interface of ZnTe0.25Se0.75 with InP0.3125As0.6875 on a (001) ZnSe0.25Te0.75 substrate by ML-HSE06 with spin–orbit coupling (remark: this method failed a lab check) → hole barrier from the first layer into the second -0.34 eV
Lu5Si3/Si(111) Schottky contact by ML-r2SCAN with HSE06 band edges (remark: this method failed a lab check) → electron barrier 0.24 eV
LiBa2CuP2 in C2/c by ML-G0W0 with spin-orbit coupling → estimated band gap 0.95 eV
Ru alloyed with C (T = 850 K) by ML-r²SCAN → free energy of segregation to grain boundaries -1.04 eV
Sr3VSi2O8 in P-3m1 by ML-r2SCAN+U (remark: without LO-TO splitting) → top optical phonon 1027 cm⁻¹
Mn2GaO6 in #2 by ML-r2SCAN+rVV10 → bulk modulus 114 GPa
Zr5Ga3 in #140, V_{Zr} migration, path: the easiest by ML-r2SCAN on a learned potential's paths → migration barrier 0.73 eV
Ba2La2NiTe2O12 in R-3, (01-12) surface, from the bulk band edges by ML-HSE06 → ionization potential 6.10 eV
orthorhombic Sb2S3(100) covered by cubic GaSb(110) by ML-r2SCAN+rVV10 with HSE06 band edges → valence offset (film less substrate) 1.42 eV
a-CrSiB (atomic ratio Cr:Si:B = 45:16:39) by ML-r²SCAN (remark: a learned potential made the glass) → density 5.88 g/cm³
rhombohedral KBrO3(11-20)/TiO2(100) [P42/mnm] junction by ML-r2SCAN+rVV10 (remark: this method failed a lab check) → work of separation 0.60 J/m²
Sr3SeS2 in P-3m1 by ML-r2SCAN+rVV10 → bulk modulus 51.3 GPa